Estimates for ideal, clean interfaces

* Sc2Te3(001) (Fddd)/PbTiO3(100) (P4mm) stack: estimated r2SCAN+rVV10 work of separation (WoS) 0.9 J/m2
* BN(0001) (P63/mmc)/K2S(111) (Fm-3m) stack: estimated r2SCAN+rVV10 work of separation (WoS) 0.2 J/m2
* LaCd(100) (Pm-3m)/Co2AlSi2(11-20) (P-3m1) stack: estimated r2SCAN+rVV10 work of separation (WoS) 2.8 J/m2
* YIr2(111) (Fd-3m)/PtSn2(111) (Fm-3m) stack: estimated r2SCAN+rVV10 work of separation (WoS) 2.5 J/m2
* Cu3Sn(001) (Pmmn)/SrAgP(10-12) (P63/mmc) stack: estimated r2SCAN+rVV10 (remark: this method failed a lab check: work of separation) work of separation (WoS) 1.4 J/m2
* Ni2B(101) (I4/mcm)/LuVO4(110) (I41/amd) stack: estimated r2SCAN+rVV10 (remark: this method failed a lab check: work of separation) work of separation (WoS) 1.1 J/m2
* P6/mmm ThIr5(0001) on P63/mmc ZrNi3(0001): estimated r2SCAN+rVV10 work of separation (WoS) 5.4 J/m2
* NiSi2(110) (Fm-3m)/NbIr3(100) (Pm-3m) stack: estimated r2SCAN+rVV10 work of separation (WoS) 4.6 J/m2